Formula	Symmetry	Case	Theory	Remark	Result
ScAgO2 (scandium silver oxide)	R-3m	-	ML-r²SCANh	-	ε(0) 11.6
a-GeSbTe (atomic ratio Ge:Sb:Te = 5:45:50)	-	-	ML-r²SCAN+rVV10	a learned potential made the glass	elastic modulus 22.1 GPa
YCo5 on Si(110)	-	-	ML-r²SCAN with HSE06 band edges	this method failed a lab check	n-SBH 0.46 eV
Ca4Sb2O(001) with a trigonal SiO2(10-10) overlayer	-	-	ML-r²SCAN+rVV10 with HSE06 band edges	-	valence band step from Ca4Sb2O to SiO2 -4.71 eV
SiGe(100) with an AuCu overlayer	-	-	ML-r²SCAN with HSE06 band edges	this method failed a lab check	n-SBH 0.76 eV
Ba4Hf3O10 (barium hafnium oxide)	I4/mmm	Cl_O center	ML-HSE06	further charges may be stable	(0/−) charge transition level above the VBM 5.20 eV
amorphous Al45Ge36Ti19 oxide	-	-	ML-r²SCAN with HSE06's shift	a learned potential made the glass; this method failed a lab check	predicted Eg (Tauc) 4.49 eV
Hf2Zr2In5Rh2	P4/mmm	(110) surface	an ML model of the study of adsorption in HSE06 (starting from r²SCAN's structures)	-	ΔE_N* (HSE06) -1.78 eV
Mg2NiSnO6	P1	-	ML-HSE06, on the structure from r²SCAN	-	ε_inf 5.39
Zn-Ag compound ZnAg7	P4/mmm	-	ML-r²SCAN	-	shear elastic modulus 27.1 GPa
NaNO	P2_1/c	F_O center	ML-r²SCAN with HSE06 band edges	further charges may be stable	(0/−) charge transition level above the VBM 2.56 eV
GaAs0.1875P0.75Sb0.0625/In0.25Ga0.75As on GaSb(110)	-	-	ML-HSE06 with spin–orbit coupling	this method failed a lab check	conduction band step from GaAs0.1875P0.75Sb0.0625 to In0.25Ga0.75As -0.21 eV
Sc2CrTeO8	Cmmm	-	ML-r²SCAN	-	hole effective mass 4.4 m0
Ti-Sn-Pd-Au compound Ti5Sn3Pd2Au20	P4/mmm	-	ML-r²SCAN	-	formation energy per atom -0.26 eV per atom
film of NiAl(110) on MoN(10−11)	-	-	ML-r²SCAN+rVV10	this method failed a lab check	ideal work of separation (W_sep) 3.02 J m⁻²
Li4Pd3Si (lithium palladium silicide)	Pmm2	-	ML-r²SCAN	-	unscreened plasma frequency 4.75 eV
Ni11Mn4CO21	C2/m	-	ML-r²SCAN+U	-	bulk modulus 187 GPa
amorphous Ti0.9Tb0.1O1.95 in contact with 4H-SiC	-	-	ML-r²SCAN with hybrid band edges	a learned potential made the glass; this method failed a lab check; 4f levels left out	conduction-edge offset (Ti0.9Tb0.1O1.95 relative to 4H-SiC) -0.42 eV
Ta2Si(101) on top of PbO(100)	-	-	ML-r²SCAN+rVV10 with HSE06 band edges	this method failed a lab check	n-SBH 0.32 eV
film of PdRu on amorphous Al2O3	-	-	ML-r²SCAN	a learned potential made the glass	unrelaxed W_sep 1.07 J m⁻²
Ag2Fe2ZrO5 (silver iron zirconium oxide)	P-4m2	-	ML-r²SCAN+U	without LO-TO splitting	highest phonon wavenumber at q = 0 (without LO–TO splitting) 662 cm⁻¹
Co3ZrO5 (cobalt zirconium oxide)	P6_3mc	-	ML-r²SCAN+U	without LO-TO splitting	highest phonon wavenumber at q = 0 (without LO–TO splitting) 695 cm⁻¹
KLi2CdAs3 (potassium lithium cadmium arsenide)	Pmmn	-	ML-HSE06	-	predicted band gap Eg 0.75 eV
InSi6 (indium silicide)	Cmcm	(100) surface plane	ML-r²SCAN	-	surface energy σ 0.91 J m⁻²
Rh(001) on LiF(001) (rock salt structure)	-	-	ML-r²SCAN+rVV10 with HSE06 band edges	-	n-SBH 6.41 eV
monolayer SnSe2 on Ir(110)	-	-	ML-r²SCAN+rVV10 with HSE06 band edges	this method failed a lab check	n-SBH 0.27 eV
HgWSe2 (mercury tungsten selenide)	R3m	-	ML-r²SCAN+rVV10	-	formation energy per atom -0.39 eV per atom
CaMn3O8 (calcium manganese oxide)	Iba2	(010) surface plane	ML-r²SCAN+U	-	surface energy σ 0.78 J m⁻²
Ce(P2S6)2	I41/a	-	ML-r²SCAN	-	formation energy per atom -0.60 eV per atom
Ba8LaScS10 (barium lanthanum scandium sulfide)	Pc	-	ML-r²SCAN+rVV10	-	unscreened plasma frequency 1.76 eV
Ir-La-Pt compound Ir2La3Pt3	Pmmm	-	ML-r²SCAN	-	unscreened plasma frequency 3.86 eV
Tb-Y-Co compound Tb2Y8Co7	P2	-	ML-r²SCAN	-	formation energy per atom -0.05 eV per atom